Surrogate-model predictions

Calculations on the tetragonal copper tungsten sulfide (001)/cubic carbon(100) interface with estimated r2SCAN+rVV10 yield a work of separation of 2.28 J/m².
Calculations on the cubic YPd3(111)/tetragonal HfSiS(001) interface with estimated r2SCAN+rVV10 yield a work of separation of 1.44 J/m².
Calculations on the body-centered cubic tungsten(100)/cubic cobalt monosilicide (100) interface with estimated r2SCAN+rVV10 yield a work of separation of 5.19 J/m².
Calculations on the hexagonal molybdenum phosphide (0001)/orthorhombic neodymium orthoborate (011) interface with estimated r2SCAN+rVV10 (remark: this method failed a lab check: work of separation) yield a work of separation of 1.57 J/m².
With estimated r2SCAN+rVV10, we obtain for the orthorhombic ZrPtGe(001)/trigonal AgScSe2(0001) interface (remark: this method failed a lab check: work of separation) a work of separation of 1.83 J/m².
Calculations on the tetragonal Y2BiO2(101)/hexagonal niobium nitride (10-11) interface with estimated r2SCAN+rVV10 yield a work of separation of 2.44 J/m².
With estimated r2SCAN+rVV10, we obtain for the cubic BaMoO3(110)/rhombohedral nickel(II) sulfide (02-21) interface a work of separation of 1.26 J/m².
Calculations on P63/mmc Hf2S(0001) on I4/mcm Ni2B(101) with estimated r2SCAN+rVV10 yield a work of separation of 4.88 J/m².
With estimated r2SCAN+rVV10, we obtain for the orthorhombic iridium monosilicide (010)/monoclinic Co2Al9(101) interface a work of separation of 3.7 J/m².
With estimated r2SCAN+rVV10, we obtain for Pm-3m BaSnO3(110) on Cmc21 BaMgF4(010) a work of separation of 1 J/m².
With estimated r2SCAN+rVV10, we obtain for the tetragonal diplatinum silicide (112)/hexagonal ruthenium(0001) interface a work of separation of 3.86 J/m².
With estimated r2SCAN+rVV10, we obtain for the CsCl-type ErMg(110)/orthorhombic ruthenium diarsenide (001) interface (remark: this method failed a lab check: work of separation) a work of separation of 3.36 J/m².
With estimated r2SCAN+rVV10, we obtain for P4/mmm CoPt(100) on R-3m KSmS2(10-14) (remark: this method failed a lab check: work of separation) a work of separation of 1.67 J/m².
With estimated r2SCAN+rVV10, we obtain for the cubic lanthanum dihydride (110)/hexagonal Sc5Ge3(10-10) interface a work of separation of 1.63 J/m².
With estimated r2SCAN+rVV10, we obtain for NiAl(110) on SnO2-ended BaSnO3(001) (cubic perovskite structure) (remark: this method failed a lab check: a work of adhesion's change between two substrates) a work of separation of 2.23 J/m².
Calculations on the tetragonal barium titanate (100)/orthorhombic iron diphosphide (101) interface with estimated r2SCAN+rVV10 yield a work of separation of 1.91 J/m².
With estimated r2SCAN+rVV10, we obtain for P42/mnm ZnF2(100) on Cmce P(010) a work of separation of 0.32 J/m².
Calculations on the tetragonal tetrapalladium sulfide (100)/silicon carbide (111)B [F-43m] interface with estimated r2SCAN+rVV10 (remark: this method failed a lab check: work of separation) yield a work of separation of 3.7 J/m².
Calculations on the rhombohedral RbYS2(10-14)/tin selenide (100) [Pnma] interface with estimated r2SCAN+rVV10 yield a work of separation of 0.5 J/m².
Calculations on AgMg(110) on Y-ended YB2(11−21) (aluminium diboride structure) with estimated r2SCAN+rVV10 (remark: this method has passed no lab check, and failed one on pairs that react) yield a work of separation of 1.54 J/m².
Calculations on the cubic scandium trialuminide (110)/tetragonal lead titanate (100) interface with estimated r2SCAN+rVV10 (remark: this method failed a lab check: work of separation) yield a work of separation of 2.2 J/m².
With estimated r2SCAN+rVV10, we obtain for the ζ-Fe2N-type divanadium carbide (110)/tetragonal copper gallium sulfide (110) interface (remark: this method failed a lab check: work of separation) a work of separation of 3.11 J/m².
Calculations on the cubic yttrium phosphide (100)/cubic zinc gallate (100) interface with estimated r2SCAN+rVV10 (remark: this method failed a lab check: work of separation) yield a work of separation of 1.89 J/m².
With estimated r2SCAN+rVV10, we obtain for the CaF2-type nickel disilicide (110)/trigonal Ag2BaS2(0001) interface (remark: this method failed a lab check: work of separation) a work of separation of 0.98 J/m².
With estimated r2SCAN+rVV10, we obtain for the cubic HfRu(110)/orthorhombic Ag3Sn(001) interface a work of separation of 2.73 J/m².
Calculations on C-terminated tungsten carbide (0001) covered by nickel(001) with estimated r2SCAN+rVV10 (remark: this method has passed no lab check, and failed one on pairs that react) yield a work of separation of 6.43 J/m².
Calculations on the cubic LaPt2(110)/cubic gallium arsenide (110) interface with estimated r2SCAN+rVV10 (remark: this method failed a lab check: work of separation) yield a work of separation of 1.89 J/m².
Calculations on the orthorhombic copper germanide (001)/tetragonal tellurium dioxide (101) interface with estimated r2SCAN+rVV10 (remark: this method failed a lab check: work of separation) yield a work of separation of 0.91 J/m².
With estimated r2SCAN+rVV10, we obtain for the delafossite PtCoO2(01-12)/rhombohedral trinickel diselenide (10-11) interface a work of separation of 1.55 J/m².
With estimated r2SCAN+rVV10, we obtain for the loellingite iron diarsenide (010)/monoclinic Ag2ZnSiO4(010) interface a work of separation of 1.05 J/m².
Calculations on P63mc CdS(10-10) on R-3m AgScO2(01-12) with estimated r2SCAN+rVV10 yield a work of separation of 0.95 J/m².
With estimated r2SCAN+rVV10, we obtain for the trigonal tin diselenide (0001)/tetragonal yttrium phosphate (100) interface a work of separation of 0.28 J/m².